{"formula": "Rb2Hf12SiPd3O29", "sg": "No. 166", "xc": "ML-GW (G₀W₀@r²SCAN)", "estimated band gap [eV]": 2.44}
{"formula": "CrSi6Rh7Se7", "sg": "No. 12", "xc": "ML-DFT-HSE06", "estimated band gap [eV]": 0.00}
{"formula": "MgZn2InC4", "sg": "No. 36", "xc": "ML-DD-r²SCANH", "estimated band gap [eV]": 0.36}
{"formula": "SrCaOTe", "sg": "P-6c2", "xc": "ML-GW (G₀W₀@r²SCAN)", "estimated band gap [eV]": 3.58}
{"formula": "Cs2Sr3I5BrCl2", "sg": "No. 1", "xc": "ML-DFT-HSE06", "estimated band gap [eV]": 5.14}
{"formula": "Pt2NbTe6", "sg": "No. 12", "xc": "ML-DFT-HSE06", "estimated band gap [eV]": 0.00}
{"formula": "ordered Sb2Se2.5S0.5", "sg": "No. 11", "xc": "ML-DFT-HSE06", "estimated band gap [eV]": 1.22}
{"formula": "Ca2MgF6", "sg": "P-42m", "xc": "ML-DFT-HSE06", "estimated band gap [eV]": 9.27}
{"formula": "BeAl4S7", "sg": "No. 148", "xc": "ML-DFT-HSE06", "estimated band gap [eV]": 3.22}
{"formula": "Tl3Sn3PoTe2O18", "sg": "No. 52", "xc": "ML-DFT-HSE06", "estimated band gap [eV]": 0.05}
{"formula": "Rb2CeF6", "sg": "R-3", "xc": "ML-DFT-HSE06", "estimated band gap [eV]": 5.34}
{"formula": "Hg3Pb2O6", "sg": "No. 2", "xc": "ML-DD-r²SCANH with spin-orbit coupling", "estimated band gap [eV]": 2.19}
{"formula": "MgHfPt2Sb2", "sg": "Pmn21", "xc": "ML-DFT-HSE06", "estimated band gap [eV]": 0.25}
{"formula": "PtSiSb2", "sg": "No. 164", "xc": "ML-DFT-HSE06", "estimated band gap [eV]": 0.00}
{"formula": "PuInH6", "sg": "R-3m", "xc": "ML-DFT-HSE06", "estimated band gap [eV]": 2.00}
{"formula": "Na4In3GaO8", "sg": "No. 166", "xc": "ML-DFT-HSE06", "estimated band gap [eV]": 3.76}
{"formula": "Mn6SbAs3P12O48", "sg": "No. 15", "xc": "ML-DFT-HSE06", "estimated band gap [eV]": 2.60}
{"formula": "Li4PdTiO6", "sg": "No. 5", "xc": "ML-DFT-HSE06", "estimated band gap [eV]": 3.51}
{"formula": "Y4Te2SeS4", "sg": "No. 12", "xc": "ML-DFT-HSE06", "estimated band gap [eV]": 2.25}
{"formula": "VFeSn2IrO8", "sg": "No. 163", "xc": "ML-DFT-HSE06", "estimated band gap [eV]": 0.61}
{"formula": "BiZrRhTe3", "sg": "No. 11", "xc": "ML-DFT-HSE06", "estimated band gap [eV]": 0.00}
{"formula": "Cu2MoSO7", "sg": "Cmc21", "xc": "ML-DFT-HSE06", "estimated band gap [eV]": 2.30}
{"formula": "Ti7Nb(N2O7)8", "sg": "P1", "xc": "ML-DFT-HSE06", "estimated band gap [eV]": 1.05}
{"formula": "Gd4Si3S12", "sg": "R3c", "xc": "ML-DFT-HSE06", "estimated band gap [eV]": 3.27}